Values estimated by a neural network for possibly hypothetical materials

Compound	Space group	System	Functional	Remark	Result
ZnTe/Al<sub>0.75</sub>In<sub>0.25</sub>Sb interface, (110) orientation, at the in-plane lattice constant of GaSb	-	-	ML-HSE06+SOC	this method failed a lab check	conduction band offset of the second layer with respect to the first layer -0.1 eV
orthorhombic W<sub>2</sub>CoBe<sub>2</sub> intermetallic	Immm	-	ML-r2SCAN, quasi-harmonic to first order	-	average linear CTE at 300 K (r2SCAN) 6 ppm/K
MgTe<sub>0.1875</sub>Se<sub>0.8125</sub>/GaSb interface, (110) orientation, at the in-plane lattice constant of GaSb	-	-	ML-HSE06+SOC	this method failed a lab check	conduction band offset of the second layer with respect to the first layer -0.2 eV
β-Al<sub>1.25</sub>In<sub>0.5</sub>Ga<sub>0.25</sub>O<sub>3</sub>/β-Al<sub>1.25</sub>In<sub>0.25</sub>Ga<sub>0.5</sub>O<sub>3</sub> interface, (010) orientation, at the in-plane lattice constant of β-Ga<sub>2</sub>O<sub>3</sub>	-	-	an ML model of a dielectric-dependent hybrid+SOC	this method failed a lab check	valence band offset of the first layer with respect to the second layer 0.0 eV
Sc3RuGe3	C2/m	(001) surface	ML-r2SCAN+rVV10	-	work function φ 3.8 eV
ZnOsB	Pmma	-	ML-DFT (r2SCAN)	-	shear modulus 114 GPa
Al3AsSe3	Cmc21	-	ML-DFT (r2SCAN)	-	bulk modulus 44 GPa
ZnTe<sub>0.9375</sub>Se<sub>0.0625</sub>/AlSb interface, (001) orientation, at the in-plane lattice constant of GaSb	-	-	ML-HSE06+SOC	this method failed a lab check	valence band offset of the first layer with respect to the second layer -0.4 eV
monoclinic SnNiS<sub>3</sub> (tin nickel sulfide)	P2/c	(0 1 0) face	ML-r2SCAN+rVV10	-	valence band maximum below the vacuum level 6.0 eV
cubic ordered Mg<sub>0.25</sub>Cd<sub>0.75</sub>Se	P-43m	interstitial magnesium diffusion, ion charge: 2, path: the easiest	ML-HSE06 on a learned potential's paths	-	diffusion barrier 0.9 eV
film of SrAl<sub>4</sub>O<sub>7</sub> (110) (C2/c) on LiNbO<sub>3</sub> (11-20) (R3c)	-	-	ML-r2SCAN+rVV10 with HSE06 band edges	-	valence band offset of the film with respect to the substrate 0.7 eV
Zr2In	P63/mmc	Zr migration by the interstitial mechanism, path: the easiest	ML-r2SCAN on a learned potential's paths	-	diffusion barrier 0.2 eV